| compound | theory | remark | gravimetric density [g cm⁻³] |
|---|---|---|---|
| a-Ta₈₄N₁₆ | ML-r²SCAN | a learned potential made the glass | 15.55 |